Estimated by a model fitted to DFT

crystal, functional, remark, work of separation [J/m²]
GaF₃(0001) (R3̄c) deposited on LaCuOSe(101) (P4/nmm), ML-r²SCAN+rVV10, -, 1.33
Fm-3m Au(111) on I4/mmm TiAl3(101), ML-r²SCAN+rVV10, -, 3.28
film of Mg(0001) on VSi₂(112̄1), ML-r²SCAN+rVV10, "this method has passed no lab check, and failed one on pairs that react", 1.94
film of Pt(111) on HfC(110), ML-r²SCAN+rVV10, "this method has passed no lab check, and failed one on pairs that react", 5.06
HfB₂(0001) (P6/mmm) deposited on YCo₅(0001) (P6/mmm), ML-r²SCAN+rVV10, -, 4.79
Li₂ZrF₆(101̄0) (P3̄1m) deposited on Ca₂SiO₄(100) (Pnma), ML-r²SCAN+rVV10, -, 0.76
YGe₃(010) (Cmcm) deposited on FeAl₃Si₂(001) (Pbcn), ML-r²SCAN+rVV10, -, 2.54
Pm-3m TbHg(110) on Fd-3m C(100), ML-r²SCAN+rVV10, this method failed a lab check: work of separation, 3.26
Hf₃Si₂(110) (P4/mbm) deposited on Pd₂Si(112̄1) (P6̄2m), ML-r²SCAN+rVV10, -, 3.93
Fe₄N(100) (Pm3̄m) deposited on Si(100) (Fd3̄m), ML-r²SCAN+rVV10, this method failed a lab check: work of separation, 4.42
IrSi(010) (Pnma) deposited on RuO₂(110) (P4₂/mnm), ML-r²SCAN+rVV10, -, 3.14
CaSO₄(001) (Cmcm) deposited on AlNbO₄(001) (C2/m), ML-r²SCAN+rVV10, -, 0.46
Pm-3m TbMg(110) on I4/mcm Ba3SiO5(112), ML-r²SCAN+rVV10, this method failed a lab check: work of separation, 0.8
Pm-3m NbO(100) on Fm-3m K2Te(111), ML-r²SCAN+rVV10, this method failed a lab check: work of separation, 0.46
Fm-3m TiC(100) on I41/amd HfSiO4(110), ML-r²SCAN+rVV10, this method failed a lab check: work of separation, 0.89
Ni₃Si(100) (Pm3̄m) deposited on Ni₂In₃(011̄1) (P3̄m1), ML-r²SCAN+rVV10, -, 3.14
ThP(100) (Fm3̄m) deposited on Nb(100) (Im3̄m), ML-r²SCAN+rVV10, -, 2.6
P2/c LuTaO4(010) on R-3m MgAl2Se4(0001), ML-r²SCAN+rVV10, -, 0.28
I4/mcm CuAl2(110) on Pnma Ru2Si(100), ML-r²SCAN+rVV10, -, 4.77
film of TiN(001) on KCl(110), ML-r²SCAN+rVV10, this method failed a lab check: a work of adhesion's change between two substrates, 0.41
P4/mbm Nb3B2(111) on Fm-3m Pt(100), ML-r²SCAN+rVV10, -, 5.69
P4/mmm TiAl(110) on Fm-3m Au(111), ML-r²SCAN+rVV10, -, 3.16
RuO₂(110) (P4₂/mnm) deposited on VB(010) (Cmcm), ML-r²SCAN+rVV10, -, 4.76
P63/mmc Mg(0001) on R-3m B6P(0001), ML-r²SCAN+rVV10, this method failed a lab check: work of separation, 2.88